These calculated values have been blurred a little, so none is exact

We ran approximate HSE06 on In interstitial migration in WS2 (tungsten disulfide) (P6_3/mmc, hexagonal) (bulk 2H, q=+1) (remark: r2SCAN's barrier changed by -0.28 eV from the smaller supercell to the larger, so it may not be converged in the cell's size) and found that its 2D migration barrier in the (0 0 1) plane is 1.35 eV.
We ran approximate HSE06 on vacancy-assisted diffusion of substitutional B on Si sites in Si (silicon) (q=-1, unpaired electrons: 2) and found that its migration barrier in all three dimensions is 2.54 eV.
We ran approximate HSE06 on a defect pair of O-site C and Hf-site Lu (C_O–Lu_Hf) in monoclinic hafnium oxide (remark: the host may rearrange around C_O–Lu_Hf(+5); C_O–Lu_Hf(+5) may not be converged; the host may rearrange around C_O(+6); C_O(+6) may not be converged) and found that its E_bind (isolated defects minus complex) for C_O^+6 + Lu_Hf^-1 ⇌ (C_O-Lu_Hf)^+5 is 1.65 eV.
When a vacancy of Sc next to interstitial H in cubic Sc2O3 (Ia-3) is calculated with approximate HSE06 (remark: the host may rearrange around v_Sc–H_i(+2); the host may rearrange around v_Sc(+1)), the E_bind (isolated defects minus complex) for V_Sc^+1 + H_i^+1 ⇌ (V_Sc-H_i)^+2 is 1.1 eV.
When a defect pair of Mg-site Sc and Mg-site Ti (Sc_Mg–Ti_Mg) in MgO (magnesium oxide) is calculated with approximate HSE06, the (+2/+1) double donor level below the conduction band is 2.13 eV.
When a defect pair of Zr-site Sr and a missing O atom (Sr_Zr–V_O) in monoclinic zirconia (P2_1/c, monoclinic) is calculated with approximate HSE06 (remark: at or just beyond a band edge in HSE06), the (-2/-3) triple acceptor level above the valence band is 5.27 eV.
We ran approximate HSE06 on a defect pair of Al-site Li and Al-site Sc (Li_Al–Sc_Al) in AlN (aluminum nitride) and found that its E_bind (isolated defects minus complex) for EF at the CBM is 0.29 eV.
When a defect pair of an As-on-Ga antisite and a missing Ga atom (As_Ga–V_Ga) in GaAs (gallium arsenide) is calculated with approximate HSE06 (remark: As_Ga–v_Ga(+1) can rearrange into a lower defect; As_Ga–v_Ga can rearrange into a lower defect; v_Ga can rearrange into a lower defect), the E_bind (isolated defects minus complex) for As_Ga^+2 + V_Ga^-1 ⇌ (As_Ga-V_Ga)^+1 is 0.73 eV.
When a defect pair of a missing O atom and interstitial H (V_O–H_i) in sinoite (disilicon dinitride oxide) is calculated with approximate HSE06 (remark: the atom fills the vacancy), the E_bind (isolated defects minus complex) for neutral defects is 1.37 eV.
When a defect pair of Cu-site Zn and Cu-site Zn (Zn_Cu–Zn_Cu) in cuprite (cuprous oxide) is calculated with approximate HSE06, the E_bind (isolated defects minus complex) for EF at midgap is 0.28 eV.
When P interstitial migration in BeO (beryllium oxide) (P6_3mc, hexagonal) (wurtzite, q=-1) is calculated with approximate r2SCAN, the migration barrier in all three dimensions is 1.03 eV.
When a defect pair of a substitutional Ge atom and a substitutional N atom (Ge_C–N_C) in diamond (carbon) is calculated with approximate HSE06, the (0/-1) acceptor level above the valence band is 4.05 eV.
When Ru interstitial migration in GeO2 (germanium dioxide) (P3_121, trigonal) (α-quartz, q=+2, unpaired electrons: 2) is calculated with approximate r2SCAN (remark: If the spin changes on the way, to 4 unpaired electrons, the barrier in r2SCAN could be as low as 0.44 eV; If the spin changes on the way, to 4 unpaired electrons, the barrier in HSE06 could be as low as 0.42 eV), the migration barrier Em in the [0 0 1] direction is 0.58 eV.
When a defect pair of Hf-site Mg and Hf-site Si (Mg_Hf–Si_Hf) in HfZrO4 (HZO) (Pc, monoclinic) (long-range-ordered alloy) is calculated with approximate HSE06 (remark: the host may rearrange around Mg_Hf–Si_Hf(0)), the (0/-2) transition level above the valence band is 1.08 eV.
When a defect pair of P-site O and In-site Zn (O_P–Zn_In) in InP (indium phosphide) is calculated with approximate HSE06, the E_bind (isolated defects minus complex) for EF at the VBM is 1.24 eV.
We ran approximate HSE06 on Al-site Hf (Hf_Al) in alpha-alumina and found that its (0/-1) acceptor level above the valence band is 7.15 eV.
When a defect pair of O-site N and interstitial H (N_O–H_i) in low quartz (silica) is calculated with approximate HSE06 (remark: N_O–H_i(-2) is lower with its parts further apart), the (0/-2) transition level above the valence band is 7.42 eV.
We ran approximate HSE06 on a defect pair of N-site C and N-site C (C_N–C_N) in GaN (gallium nitride) and found that its (+2/-1) transition level below the conduction band is 2.24 eV.
We ran approximate r2SCAN on Si interstitial migration in CaF2 (calcium fluoride) (Fm-3m, cubic) (fluorite-type, q=+4) (remark: 8 of the search's elastic bands or relaxations gave no result, which could hide a lower path; r2SCAN's barrier changed by -0.53 eV from the smaller supercell to the larger, so it may not be converged in the cell's size; Not every hop of the path was converged in the final supercell; The lowest form's or the saddle's largest moves, in the smaller cell and then in HSE06, add up to over 0.8 Å, so HSE06's value is less sure) and found that its migration barrier in all three dimensions is 1.68 eV.
We ran approximate HSE06 on As on Si's site next to interstitial C in 4H-SiC (P63mc) and found that its (+3/+2) triple donor level below the conduction band is 2.56 eV.
We ran approximate HSE06 on Sn interstitial migration in In2O3 (indium oxide) (Ia-3, cubic) (bixbyite, q=+4) (remark: In r2SCAN a form with the displaced host atom further from the guest, or the host further rearranged, lies up to 0.9 eV below the lowest compact form; The r2SCAN search in 320 sites also met a path whose top is at only about 1.4 eV; The lowest form's or the saddle's largest moves, in the smaller cell and then in HSE06, add up to over 0.8 Å, so HSE06's value is less sure) and found that its migration barrier in all three dimensions is 1.86 eV.
When a defect pair of Zn-site In and a missing Zn atom (In_Zn–V_Zn) in ZnO (zinc oxide) is calculated with approximate HSE06, the E_bind (isolated defects minus complex) for In_Zn^+1 + V_Zn^-2 ⇌ (In_Zn-V_Zn)^-1 is 1.43 eV.
We ran approximate HSE06 on a defect pair of O-site F and Y-site Zr (F_O–Zr_Y) in bixbyite yttrium oxide and found that its E_bind (isolated defects minus complex) for F_O^-1 + Zr_Y^+1 ⇌ (F_O-Zr_Y)^0 is 0.28 eV.
When vanadium migration by the interstitial mechanism in InGaZnO4 (P2/m) (ordered crystalline, charge +2, unpaired electrons: 3) is calculated with approximate HSE06 (remark: In r2SCAN a form with the displaced host atom further from the guest, or the host further rearranged, lies up to 0.3 eV below the lowest compact form; At the lowest form or the saddle a carrier is only weakly bound, and spreads over much of the supercell), the migration barrier Em in the [0 1 0] direction is 1.11 eV.